# Values estimated by a neural network for possibly hypothetical materials

Formula & Space group & System & Method & Remark & Result \\
\hline
IO6SrTl & P312, No. 149 & (0001)-oriented surface & ML-DFT-r2SCAN & - & ionization energy 5.17 eV \\
amorphous SixTi1−xO2 (x = 0.6)/Si interface & - & - & ML-r²SCAN with hybrid band edges & a learned potential made the glass; this method failed a lab check & electron barrier 1.09 eV \\
a-Ta0.53Al0.28Zn0.19Ox & - & - & ML-r²SCAN with HSE06's shift & a learned potential made the glass; this method failed a lab check & estimated Tauc gap 4.85 eV \\
IrO6SbSr & P-31c, No. 163 & - & ML-DFT-r2SCAN & - & hole mass 4.0 m_e \\